ML estimates (not calculations):

When F replacing O (F_O) in orthorhombic Al1 O3 Rh1 in No. 62 (in the growth that favours it most) is calculated with ML-r2SCAN with HSE06 band edges (remark: further charges may be stable), the formation energy (E_F = E_g/2) is 1.60 eV.
We ran ML-r2SCAN with HSE06 band edges on a missing Ti atom (v_Ti) in orthorhombic S2 Ti1 in No. 61 (in the growth that favours it most) (remark: further charges may be stable) and found that its formation energy (E_F = E_g/2) is 1.99 eV.
We ran ML-r2SCAN with HSE06 band edges on Fe replacing Mg (Fe_Mg) in orthorhombic Mg1 N2 Si1 in No. 33 (in the growth that favours it most) (remark: further charges may be stable) and found that its formation energy (E_F = E_g/2) is 1.06 eV.
We ran ML-r2SCAN with HSE06 band edges on Sb replacing P (Sb_P) in brushite CaHPO4·2H2O (in the growth that favours it most) (remark: further charges may be stable) and found that its formation energy (E_F = E_g/2) is 1.62 eV.